Estimates from a network trained on simulations (not calculations):

When a Mg₂Ge(110)/CdO(100) junction is calculated with ML-r2SCAN+rVV10 with HSE06 band edges, the barrier height for holes going from Mg₂Ge to CdO is 2.03 eV. We ran ML-r2SCAN+rVV10 with HSE06 band edges on a GaAs(111)B/Cr₂O₃(101̄1) junction and found that its barrier height for holes going from GaAs to Cr₂O₃ is 2.24 eV. When F-43m AlP(100) on Pbcn MgTe2O5(110), fit 2 is calculated with ML-r2SCAN+rVV10 with HSE06 band edges, the barrier height for holes going from AlP to MgTe₂O₅ is 0.53 eV. When a SrF₂(111)/RbCaF₃(110) junction is calculated with ML-r2SCAN+rVV10 with HSE06 band edges, the barrier height for holes going from SrF₂ to RbCaF₃ is -0.04 eV. We ran ML-r2SCAN+rVV10 with HSE06 band edges on a LaOBr(001)/SrTiO₃(100) junction, lattice match 2 and found that its barrier height for holes going from LaOBr to SrTiO₃ is -1.42 eV. We ran ML-r2SCAN+rVV10 with HSE06 band edges on a Hf₂N₂S(0001)/PdF₄(100) junction and found that its barrier height for holes going from Hf₂N₂S to PdF₄ is 1.76 eV. We ran ML-r2SCAN+rVV10 with HSE06 band edges on Pnma SrV2O6(100) on P-3m1 MgH2(0001) and found that its barrier height for holes going from SrV₂O₆ to MgH₂ is -3.01 eV. When a CaZn₂P₂(0001)/LaOF(100) junction is calculated with ML-r2SCAN+rVV10 with HSE06 band edges, the barrier height for holes going from CaZn₂P₂ to LaOF is 3.22 eV. When an AgInTe₂(001)/Cu₃NbSe₄(100) junction is calculated with ML-r2SCAN+rVV10 with HSE06 band edges, the barrier height for holes going from AgInTe₂ to Cu₃NbSe₄ is 0.23 eV. When a ZrGeTe₄(010)/GeSe(001) junction is calculated with ML-r2SCAN+rVV10 with HSE06 band edges, the barrier height for holes going from ZrGeTe₄ to GeSe is 0.09 eV. When a Sr₂NBr(101̄4)/GaAs(110) junction, lattice match 2 is calculated with ML-r2SCAN+rVV10 with HSE06 band edges, the barrier height for holes going from Sr₂NBr to GaAs is -0.44 eV. When a WS₂(0001)/Bi₂O₂Se(103) junction is calculated with ML-r2SCAN+rVV10 with HSE06 band edges, the barrier height for holes going from WS₂ to Bi₂O₂Se is 0.12 eV. When a BaCO₃(101)/AlSb(110) junction is calculated with ML-r2SCAN+rVV10 with HSE06 band edges, the barrier height for holes going from BaCO₃ to AlSb is -3.40 eV. When a BeO(101̄0)/CaNb₂O₆(010) junction is calculated with ML-r2SCAN+rVV10 with HSE06 band edges, the barrier height for holes going from BeO to CaNb₂O₆ is 0.48 eV. When a tetragonal ZrO₂(001)/CaSe(100) junction is calculated with ML-r2SCAN+rVV10 with HSE06 band edges, the barrier height for holes going from ZrO₂ to CaSe is -3.43 eV. We ran ML-r2SCAN+rVV10 with HSE06 band edges on an YScO₃(001)/KSmS₂(101̄4) junction, lattice match 2 (remark: 4f levels left out) and found that its barrier height for holes going from YScO₃ to KSmS₂ is -0.99 eV. When a Sb₂S₃(100)/hexagonal GaN(0001)A junction is calculated with ML-r2SCAN+rVV10 with HSE06 band edges, the barrier height for holes going from Sb₂S₃ to GaN is 1.59 eV. When a BiOBr(001)/Se(101̄0) junction is calculated with ML-r2SCAN+rVV10 with HSE06 band edges, the barrier height for holes going from BiOBr to Se is -2.43 eV. When a Cu₃PSe₄(010)/SrTiO₃(100) junction is calculated with ML-r2SCAN+rVV10 with HSE06 band edges, the barrier height for holes going from Cu₃PSe₄ to SrTiO₃ is 1.40 eV. When P21/m HfSe3(001) on Fd-3m Si(110), fit 2 is calculated with ML-r2SCAN+rVV10 with HSE06 band edges, the barrier height for holes going from HfSe₃ to Si is -0.01 eV. When an Au₂O₃(110)/NdN(100) junction is calculated with ML-r2SCAN+rVV10 with HSE06 band edges (remark: 4f levels left out), the barrier height for holes going from Au₂O₃ to NdN is -0.95 eV. We ran ML-r2SCAN+rVV10 with HSE06 band edges on P-3m1 CaCd2P2(10-11) on Pm-3m SrZrO3(100) and found that its barrier height for holes going from CaCd₂P₂ to SrZrO₃ is 2.74 eV. When a GaSb(110)/AgLaOS(001) junction is calculated with ML-r2SCAN+rVV10 with HSE06 band edges, the barrier height for holes going from GaSb to AgLaOS is 0.60 eV. When Fm-3m SrS(100) on R-3c LaAlO3(0001) is calculated with ML-r2SCAN+rVV10 with HSE06 band edges, the barrier height for holes going from SrS to LaAlO₃ is 2.26 eV. We ran ML-r2SCAN+rVV10 with HSE06 band edges on a BaF₂(111)/CaMoO₄(112) junction and found that its barrier height for holes going from BaF₂ to CaMoO₄ is -1.52 eV. When a ThOS(001)/c-BN(100) junction is calculated with ML-r2SCAN+rVV10 with HSE06 band edges, the barrier height for holes going from ThOS to BN is -0.28 eV. When a SrBi₂Ta₂O₉(110)/SnS(100) junction is calculated with ML-r2SCAN+rVV10 with HSE06 band edges, the barrier height for holes going from SrBi₂Ta₂O₉ to SnS is -2.79 eV. We ran ML-r2SCAN+rVV10 with HSE06 band edges on a LuNbO₄(010)/CuInSe₂(110) junction and found that its barrier height for holes going from LuNbO₄ to CuInSe₂ is -3.30 eV. We ran ML-r2SCAN+rVV10 with HSE06 band edges on a Cu₂GeSe₃(010)/LaGaO₃(001) junction and found that its barrier height for holes going from Cu₂GeSe₃ to LaGaO₃ is 3.40 eV. When P63mc GaN(10-10) on Pm-3m Ca3BiN(100) is calculated with ML-r2SCAN+rVV10 with HSE06 band edges, the barrier height for holes going from GaN to Ca₃BiN is -2.70 eV. We ran ML-r2SCAN+rVV10 with HSE06 band edges on a BiSe₂(100)/MgH₂(100) junction and found that its barrier height for holes going from BiSe₂ to MgH₂ is 1.99 eV. When a La₂SiO₅(100)/SrTiO₃(100) junction, lattice match 2 is calculated with ML-r2SCAN+rVV10 with HSE06 band edges, the barrier height for holes going from La₂SiO₅ to SrTiO₃ is -0.30 eV.